Machine-learning estimates, not calculations

crystal  space group  case  theory  remark  result
alpha-alumina  R-3c, #167  N_O–Sb_Al  surrogate HSE06 hybrid DFT  shallow levels aren't counted  (1+/1-) thermodynamic transition level above the valence band edge 5.42 eV
4H-silicon carbide  P6_3mc, #186  Cl_Si–S_C  estimated HSE06 hybrid DFT  -  pairing energy ((Cl_Si-S_C)³⁺ from Cl_Si¹⁺ + S_C²⁺, positive means attraction) 0.2 eV